Estimated by a model fitted to DFT

- wurtzite GaN (P63mc), Cl on N's site next to Si on Ga's site: ML-estimated HSE06 (remark: shallow levels aren't counted) ε(+3/+1) − Ev 2.3 eV
- ZrO2 (P42/nmc), Cr migration by the interstitial mechanism, tetragonal, charge 0: ML-HSE06 migration barrier 1.88 eV
- monoclinic HfO2, substitutional Ca on the Hf site complexed with Fe in an interstitial position: ML-estimated HSE06 (remark: shallow levels aren't counted) ε(0/-1) − Ev 2.9 eV
- rutile GeO2 (#136), substitutional Sb on the Ge site complexed with substitutional Te on the O site: surrogate HSE06 pairing energy (neutral pair from neutral constituents, positive = bound) -0.03 eV